Estimates, from a fitted model

For each compound: ML-estimated bandgap [eV]; ML-estimated formation enthalpy [eV/atom]
B0.12Fe1.88O3 | 2.2 -1.8
La0.19Ba0.81TiO3 | 3.4 -3.5
KI0.32F0.68 | 6.7 -2.5
Pd0.96Pt0.04S | 0.9 -0.39
BiCuO3 | 1.1 -1.0
LuMn0.5Ti0.5O3 | 2.1 -3.3
Pt0.08Br0.92Cl | 1.8 -0.22
Na0.5GePb1.4875Sr0.2625S4 | 2.1 -0.72
CuZn(CO)4 | 3.3 -0.68
Ga1.65Cu0.34Se2.66 | 1.8 -0.71
Cu3PS0.04Se3.96 | 1.4 -0.21
Na2Sn0.97Ge0.03O3 | 4.1 -2.0
EuCdSiSe4 | 2.4 -1.2
Sr2Mg0.9Zn0.1Si2O7 | 7.0 -3.3
Ag2.9Li0.1BiO3 | 2.2 -0.62
SmSeI | 2.6 -1.9
CsLaZnS3 | 3.5 -1.8
Sb0.5S0.5 | 1.3 -0.27
RbZn2AlBr2Se3 | 3.7 -1.2
K4In4Ge0.03Si18.97 | 1.0 -0.07
Tm4K2SiAs2S12 | 2.4 -1.5
InNbS5 | 1.7 -0.8
K4Br2S0.92O0.08 | 3.1 -1.6
In2WCl12 | 3.0 -1.1